Output of a DFT surrogate for known or invented materials (not calculations).

With ML-r2SCAN+U, we obtain for Ge₃Ti₃Sn₂O₁₆ (#8) an estimated band gap including spin-orbit coupling of 2.65 eV.
With ML-DFT (r2SCAN), we obtain for SnNiRh₂B (#123) a lowest bulk plasmon energy of 16.7 eV.